Formula & Symmetry & Theory & Formation energy per atom [eV atom⁻¹] \\
\hline
K4Na6Li5H24Rh5 & P63/mcm & ML-DFT-r2SCAN & -0.4 \\
Ni$_2$GaGe & Fm-3m, No. 225 & ML-DFT-r2SCAN & -0.2 \\
La$_4$Al$_4$O$_{10}$NF & Pm, No. 6 & ML-DFT-r2SCAN & -3.4 \\
NdBaPO & R-3m, No. 166 & ML-DFT-HSE06 & -2.1 \\
YCu$_3$AlTc$_3$N$_{12}$ & R-3, No. 148 & ML-r²SCAN+U & -0.2 \\
BaGaSbF & P4/nmm, No. 129 & ML-r²SCAN+rVV10 & -1.9 \\
Y$_2$ThSiON$_4$ & Fmm2, No. 42 & ML-DFT-r2SCAN & -2.1 \\
MnSb$_2$O$_6$Te & C2/c, No. 15 & ML-r²SCAN+U & -1.5 \\